These calculated values have been blurred a little, so none is exact.

In the case of a B substitutional next to a Sb substitutional in Ge, the energy of the lowest-lying structure found with net charge 0 and pair distance 4.01 Å, referenced to the closest pair from approximate DFT-r2SCAN is about 0.10 eV.
Within the approximate PBE0 approximation, the complex binding energy for Si_Hf (q = 0) + Si_Hf (q = +1) ⇌ (Si_Hf–Si_Hf) (q = +1) (energy cost of separating the pair) for a Si dopant on a Hf site next to a Si dopant on a Hf site in polar orthorhombic HfO2 (Pca21, No. 29) takes the value about 0.88 eV.
Our approximate DFT-r2SCAN estimate of the complex binding energy for N_C (q = +1) + O_C (q = +2) ⇌ (N_C–O_C) (q = +3) (energy cost of separating the pair) for a N dopant on a C site next to an O dopant on a C site in 3C-SiC (F-43m, No. 216) is -0.9 eV.
Evaluating the dopant energy difference (Si0.75Ge0.25 interior minus Si interior) for the Si0.75Ge0.25/Si(110) heterojunction with Cu incorporated interstitially at the interface (1.19 × 10¹⁴ atoms per square centimeter) (remark: the alloy is an ordered stand-in) with approximate DFT-HSE06 gives about 0.10 eV.
[approximate DFT-r2SCAN] The migration energy (Em) parallel to [0 1 0] for interstitial La diffusion in ordered crystalline InGaZnO4 (3+ charge state) (remark: In r2SCAN another form that isn't compact lies up to 0.5 eV below the one that the barrier counts from) is about 2.30 eV.
If approximate r²SCAN+rVV10 with HSE06 band edges is used for Au(111) bonded to TiO2(110) (rutile type), the resulting Ec − EF at the interface is about 0.6 eV.
Estimated complex binding energy for B_C (q = -1) + N_C (q = +1) ⇌ (B_C–N_C) (q = 0) (energy cost of separating the pair) for a B substitutional next to a N substitutional in cubic diamond (C) (approximate DFT-HSE06): 2.08 eV.
At the approximate DFT-HSE06 level, the E(impurity in Ge) − E(impurity in Si) for interstitial chlorine at the interface of germanium grown on (111)-oriented silicon (1.95 × 10¹⁴ atoms per square centimeter) (remark: another sort of site lies lower) is -0.2 eV.
The predicted band offset CBM(Mo0.75W0.25Te2) − CBM(HfSe2) for Mo0.75W0.25Te2 on HfSe2, using approximate r²SCAN+rVV10 with HSE06 band edges, is 1.2 eV.
For reference, the approximate DFT-HSE06 complex binding energy for n-type limit, EF = Ec (energy cost of separating the pair) for F on O's site next to La on Zr's site in HfZrO4 (Pc, an ordered alloy) (remark: F_O–La_Zr(-2) has rearranged away from the named sites; the host may rearrange around F_O–La_Zr(-2)) is 0.08 eV.
If approximate DFT-HSE06 is used for the junction formed by a layer of Ge on (110)-oriented Si, the resulting band offset CBM(Ge) − CBM(Si) is about 0.07 eV.
In the case of Ru migration by the vacancy mechanism in Ag (Fm-3m, fcc, on Ag's site, paired with a vacancy of Ag), the Qd from approximate DFT-r2SCAN is about 1.67 eV.
Based on approximate DFT-HSE06, the metastable transition level ε(4+/5+) measured from the VBM for Ca on Hf's site next to S on O's site in monoclinic HfO2 (P21/c) (remark: Ca_Hf–S_O(+4) may not be converged) is estimated at about -0.1 eV.
As for an O dopant on a S site next to a missing S atom in tungstenite (WS2) (P63/mmc, No. 194), the transition level ε(−/0) measured from the VBM with approximate DFT-HSE06 comes out at 0.97 eV.
Here the band offset VBM(PtSeTe) − VBM(WSeTe) for a WSeTe/PtSeTe van der Waals heterostructure (remark: this method failed a lab check: barrier for holes) is given by approximate r²SCAN+rVV10 with HSE06 band edges as 0.37 eV.
Turning to the GaAs/Ge(001) heterojunction with Pb replacing an interfacial Ge atom (0.78 × 10¹⁴ atoms per square centimeter), the approximate DFT-r2SCAN segregation energy relative to bulk germanium amounts to -0.31 eV.
Approximate DFT-HSE06 | a C substitutional next to O at an interstitial site in Si | complex binding energy for neutral pair from neutral constituents (energy cost of separating the pair) | about 0.95 eV
